Neither calculated nor measured, every value below is a machine-learned model's estimate of what the named method would find. Some random noise has been added.

The ML-r2SCAN functional places the best-site segregation energy (interface minus semiconductor interior) for substitutional B on the Si site at the interface between Sr5Si3 and SiGe(001) (remark: an idealized interface) at -0.4 eV.
Using ML-r2SCAN, we find that the segregation energy (best interface site versus semiconductor bulk, negative values favour pile-up) for a single In atom replacing Si at the interface that Si(110) forms with Os (remark: an idealized interface) is -1.04 eV.
We report the ML-r2SCAN segregation energy (negative when the best interface site is more stable than a site inside the semiconductor) for C occupying one Si site at the boundary between Si(111) and a film of ZrPt3 (remark: an idealized interface) as -0.28 eV.
For the ZrGe/Ge(001) heterointerface hosting one Cu atom in an interstitial position (remark: an idealized interface), we find the ML-r2SCAN interface segregation energy (referenced to the dopant inside the semiconductor, negative if the best interface site attracts it) to be -1.88 eV.
The table lists the ML-r2SCAN dopant segregation energy (positive if the dopant prefers the semiconductor interior to every interface site) for an extra S atom between lattice sites at the interface of Si(110) with an overlayer of Zr5Ge3 (Mn5Si3 type) (remark: an idealized interface) as about -2.0 eV.
